Predictions of a model fitted to DFT

ML-r2SCAN meta-GGA run on Cu₂InSiTi₆ (C2, monoclinic), (201) facet finished: adsorption energy of Cl by r2SCAN = -2.88 eV
ML-r2SCAN, quasi-harmonic to first order run on anti-Th3P4-type Sb₃Y₄ finished: mean linear thermal expansion at 300 K by r2SCAN = 12.9 10⁻⁶/K